At the ML-r²SCAN+rVV10 level, Rb2Hg4MoS2O6 in Pmn21 shows an electron effective mass of 0.72 m_0.